According to ML-r2SCAN+rVV10 with HSE06 band edges, cubic KZnF3 (110) contacted by β-Mo2N (101) (remark: this method failed a lab check) has an n-type SBH of 1.76 eV.
According to ML-DFT-r2SCAN, SrCuAs2 (strontium copper arsenide) (space group Cmcm) has a Drude plasma energy ħΩ_p of 5.51 eV.
According to ML-r2SCAN+D3, amorphous Se48As29Te23 (remark: a learned potential made the glass) has a form. energy of 0.03 eV per atom.
At the ML-r2SCAN+rVV10 level, ThTi4Mn2Te12 (thorium titanium manganese telluride) (space group Cmcm) shows a shear modulus of 22.3 GPa.
At the ML-DFT-r2SCAN level, Ca/Sn site exchange in calcium orthostannate (space group Imma) (charge: 0) shows a ΔE for site exchange of a nearby atom pair of 1.34 eV.
According to ML-r2SCAN, quasi-harmonic to first order, Be9O6N2 (space group P63/mmc) has a r²SCAN orientation-averaged coefficient of linear thermal expansion at 300 K of 5.6 ×10⁻⁶ K⁻¹.
At the ML-r2SCAN+rVV10 level, the (102) surface of Li2HgSiTe4 (space group P21) (from the bulk band edges) shows an ionization energy of 5.52 eV.
At the ML-r2SCAN+rVV10 level, intermetallic Nb3Ni3AlSn (112) (space group Pmm2) shows a surface energy per unit area of 2.35 J m-2.
According to ML-DFT-r2SCAN, Mg3SnSi2O9 (space group P21) has an electron band mass of 0.48 m₀.
At the ML-DFT-r2SCAN level, Sr2NiVO5 (strontium nickel vanadium oxide) (space group Ima2) shows a K0 of 127 GPa.
According to ML-r2SCAN+rVV10, amorphous Al0.55Si0.45O1.34N0.26 (remark: a learned potential made the glass) has an energy of formation from the elements of -2.73 eV per atom.
At the ML-DFT-r2SCAN level, the (131) surface of Ba2(O2)F2 (space group C2/m) (from the bulk band edges) shows an ionization energy of 4.34 eV.
At the ML-DFT-HSE06 level, ZrWO5 (zirconium tungsten oxide) (space group P4/nmm) shows an estimated band-gap energy of 3.78 eV.
According to ML-r2SCAN with HSE06 band edges, an interstitial H atom in monocalcium aluminate (space group P21/m) (optimal growth conditions for forming the defect) (remark: further charges may be stable) has a formation energy with the Fermi level at midgap of 2.01 eV.
According to ML-DFT-r2SCAN, the (0001) facet of RbBiO3 (rubidium bismuth oxide) (space group R-3) has an ionization energy of 4.36 eV.
According to ML-r2SCAN+rVV10, the (010) surface of TbNd2Se3I3O9 (space group Pc) has a surface energy per unit area of 0.51 J m-2.